ML-RPBE gives the (10-10) facet of hexagonal LaIrMg intermetallic in P-62m a RPBE ΔE_ads(*C) of 2.4 eV. ML-RPBE gives the (11-20) surface of ZnInAlS4 in R3m a CH3 adsorption energy (RPBE) of 1.0 eV. ML-RPBE predicts that the (013) surface of Hf4Ta6Ti4Al9Ni9 in Imm2 has a RPBE ΔE_ads(*N) of -2.5 eV. ML-r²SCAN predicts that a (0001)-oriented trigonal magnesium cadmium zinc phosphide Mg2CdZn3P4 surface in P-3m1 has a r²SCAN adsorption energy of O of 0.9 eV.